Compound, Method, Remark, Result
a-Be0.9Er0.1O1.05/gallium nitride insulator-semiconductor interface, ML-r²SCAN with hybrid band edges, a learned potential made the glass; this method failed a lab check; 4f levels left out, conduction band offset (Be0.9Er0.1O1.05 relative to GaN) 2.75 eV
a-Hf0.5Al0.5O1.07N0.46/gallium nitride insulator-semiconductor interface, ML-r²SCAN with hybrid band edges, a learned potential made the glass; this method failed a lab check, conduction band offset (Hf0.5Al0.5O1.07N0.46 relative to GaN) 1.50 eV